# Learned estimates of DFT results for possibly hypothetical materials

Calculations on the (11-1) double perovskite Ca2GaNbO6 surface with ML-DFT-r2SCAN yield a VBM depth below vacuum of 5.76 eV.
Calculations on amorphous Ta2O5-GeO2 (30.5 mol% GeO2, balance Ta2O5) with ML-DFT-r2SCAN (remark: a learned potential made the glass) yield a predicted Eg (with band tails) of 3.65 eV.
Calculations on the (01-12) surface of YBi6Se8 (space group R-3) with ML-DFT-r2SCAN yield a work function φ of 4.23 eV.
Calculations on ZrGa2 on ZnO(000-1) with ML-r2SCAN with HSE06 band edges (remark: this method failed a lab check) yield an n-type SBH of 0.14 eV.
With ML-r2SCAN+rVV10 with HSE06 band edges, we obtain for the Os(0001)/cubic C(100) contact (remark: this method failed a lab check) an n-type SBH of 4.34 eV.
With ML-DFT-r2SCAN, we obtain for monoclinic K3B6O10Cl (space group P21/c) (at T = 300 K) a phonon thermal conductivity of the isotopically pure crystal of 1.34 W/m-K.
With ML-DFT-r2SCAN, we obtain for triclinic Sc4AgZn5 (space group P1) a Drude plasma frequency of 3.11 eV.
With ML-r2SCAN+rVV10, we obtain for Fm-3m Pt(100) on C2/m Ca3V2O8(11-2) (remark: this method failed a lab check) a W_sep of 1.17 J/m^2.
With ML-DFT-r2SCAN, we obtain for orthorhombic LaScTl6 (space group Pbcm) a shear modulus of elasticity of 17.0 GPa.
With ML-r2SCAN+rVV10, we obtain for monoclinic Ba2Sr3GeS5 (space group P21) a predicted band gap Eg of 0.82 eV.
With ML-DFT-r2SCAN, we obtain for Co2Si on AlGaN2(10-10) an interfacial energy of 2.37 J/m^2.
With ML-DFT-r2SCAN, we obtain for amorphous Zr63Si23Ti14 oxide (remark: a learned potential made the glass) a dielectric constant κ (static) of 17.6.
With ML-r2SCAN with HSE06's shift, we obtain for amorphous Al68Zr21P7La4 oxynitride with 22% N (remark: a learned potential made the glass; this method failed a lab check) a predicted Eg (Tauc) of 4.38 eV.
With ML-r2SCAN+rVV10, we obtain for the (13-1) surface of LiSn2Si3 (space group Cc) a surface formation energy of 0.93 J/m^2.
With ML-r2SCAN on a learned potential's paths, we obtain for N migration by the vacancy mechanism in GaAl3N4 (space group Cm) (charge: -3, path: the easiest) a diffusion energy barrier of 2.97 eV.
With ML-DFT-r2SCAN, we obtain for monoclinic Li7InGeI10 (space group Cc) a K0 of 11.7 GPa.
Calculations on interstitial H in Sc2In4O9 (space group P-3c1) with an ML model of the study of a defect (r2SCAN, against HSE06's band edges) (remark: further charges may be stable) yield an E_f(defect) at EF = (EV + EC)/2 for the most favorable chemical potentials of 0.16 eV.
With ML-DFT-r2SCAN, we obtain for an Ag3Pd/a-SiO2 stack (remark: a learned potential made the glass; this method failed a lab check) a metal gate effective work function of 4.08 eV.
Calculations on tetragonal SiGaSb5 (space group P4/mmm) with ML-DFT-r2SCAN yield a Drude plasma frequency of 6.10 eV.
Calculations on WGe2 on CdTe(001) with ML-r2SCAN with HSE06 band edges (remark: this method failed a lab check) yield an n-type SBH of 0.40 eV.
Calculations on amorphous Zr0.58Si0.23Ba0.15Y0.04O0.95N0.58 with ML-r2SCAN+rVV10 (remark: a learned potential made the glass) yield an energy of formation from the elements of -2.69 eV/atom.
With ML-DFT-r2SCAN, we obtain for Ba in the Ru matrix (T = 700 K) a grain-boundary segregation free energy ΔG_seg of -1.91 eV.
With ML-DFT-r2SCAN, we obtain for a crystalline Nb3Mo/a-Al2O3 stack, interfacial oxygen 7 nm⁻² (remark: a learned potential made the glass) a work per unit area to separate the interface without relaxation of 2.00 J/m^2.
With ML-DFT-r2SCAN, we obtain for hexagonal Lu10Tm3Te3 (space group P-62m) a shear modulus of elasticity of 36.5 GPa.
Calculations on amorphous Si0.92H0.08 (density 2.188 g/cm³) with ML-DFT-r2SCAN (remark: a learned potential made the glass) yield a dielectric constant κ (static) of 15.2.
With ML-r2SCAN+rVV10, we obtain for Na3Y2TiTe6 (space group C2/m) a shear modulus of elasticity of 22.0 GPa.
Calculations on the H interstitial (H_i) in hexagonal InSe (space group P63/mmc) (optimal growth conditions for forming the defect) with ML-r2SCAN+rVV10 with HSE06 band edges (remark: further charges may be stable) yield a ΔHf (EF = E_VBM + Eg/2) of 1.68 eV.
With ML-r2SCAN+rVV10 with HSE06 band edges, we obtain for the interface between Cd(0001) and InTaO4(010) an n-type SBH of 1.85 eV.
With ML-r2SCAN+rVV10, we obtain for monolayer SnS2 on Re(0001) an energy per unit area to separate the interface into unrelaxed slabs of 6.51 J/m^2.
Calculations on monoclinic Li2BeO2 (space group P2) with ML-DFT-r2SCAN yield an electronic contribution to the dielectric constant of 2.71.
With ML-DFT-r2SCAN, we obtain for monoclinic Ti7N9 (space group C2/m) an E_form of -1.68 eV/atom.
Calculations on rhombohedral Ca5In2 (space group R-3m) with ML-PBEsol + spin-orbit coupling yield an electron-phonon resistivity at 300 K of 87 μΩ·cm.